Properties predicted by machine learning for known or invented materials

* BiPt on amorphous SiO2: ML-r2SCAN (remark: a learned potential made the glass) ideal work of separation with unrelaxed surfaces 0.0 J/m^2
* ZrAl4C4 in P-3m1, (01-12)-oriented surface: ML-RPBE workfunction 4.1 eV
* Hf3MnGe2 in P4/mmm: ML-r2SCAN formation enthalpy -0.5 eV/atom
* a-CaO-SiO2-Al2O3 (33 mol% SiO2 and 9.9 mol% Al2O3, balance CaO): ML-r²SCAN with HSE06's shift (remark: a learned potential made the glass; this method failed a lab check) predicted Tauc-plot optical bandgap 5.9 eV
* KTi6C4O4 in P21/m: ML-r2SCAN G 62 GPa
* CH3NdO7Te in P41: ML-r²SCAN+rVV10 electron effective mass m* 3 m_0
* CoAs2 in P21/c, (100) surface, from the bulk band edges: ML-r2SCAN IP 5.1 eV
* ordered Sn0.5Ge0.5S in P41, interchange of one Ge atom and one Sn atom, charge: 0: ML-r²SCAN+rVV10 antisite pair formation energy (nearby sites) 0.3 eV